Surrogate-model predictions

Calculations on a Bi4Ge3O12(110) (I-43d)/Ge(111) (Fd-3m) junction with estimated r²SCAN+rVV10 yield a work of separation per unit area of 1.37 J m-2.
Calculations on an OsSb2(110) (Pnnm)/Si3N4(10-10) (P31c) junction with estimated r²SCAN+rVV10 yield a work of separation per unit area of 1.34 J m-2.
With estimated r²SCAN+rVV10, we obtain for a MoB(001) (I41/amd)/Ti2N(110) (P42/mnm) junction a work of separation per unit area of 4.47 J m-2.
With estimated r²SCAN+rVV10, we obtain for Ca(111) bonded to Nb-ended NbB2(0001) (remark: this method has passed no lab check, and failed one on pairs that react) an interface separation energy of 2.15 J m-2.
With estimated r²SCAN+rVV10, we obtain for F-43m ScPtSb(110) on P-4m2 AlInP2(112) [zincblende (110)] a work of separation per unit area of 1.35 J m-2.
Calculations on a CrB4(001) (Pnnm)/LaTe(100) (Fm-3m) junction with estimated r²SCAN+rVV10 yield a work of separation per unit area of 1.9 J m-2.
Calculations on Os(0001) bonded to V2O5(001) with estimated r²SCAN+rVV10 (remark: this method failed a lab check: a work of adhesion's change between two substrates) yield an interface separation energy of 1.09 J m-2.
With estimated r²SCAN+rVV10, we obtain for a ZrB12(111) (Fm-3m)/AgI(111)A (F-43m) junction (remark: this method failed a lab check: work of separation) a work of separation per unit area of 0.95 J m-2.